Estimates, from a fitted model

# ML-estimated Young's modulus [GPa]; ML-estimated highest phonon frequency [cm⁻¹]; ML-estimated formation enthalpy [eV/atom]; ML-estimated Debye temperature θ_D [kelvins]; ML-estimated melting point T_m [K]
Ta6Co7 | 270, 327, -0.24, 337, 1888
PI3O9 | 51, 1042, -0.80, 250, 688
Pr4ZrNb4N | 88, 466, -0.33, 219, 1459
HoAl3Si3 | 114, 427, -0.32, 424, 1250
ZrCo1.786Fe0.094Sn | 189, 239, -0.48, 368, 1650
B2Rh | 302, 840, -0.26, 593, 1771
Mg3Sb1.5Bi0.098V0.392Te0.01 | 61, 301, -0.41, 252, 1198
HfZrTaMnNbC5 | 407, 720, -0.76, 575, 2923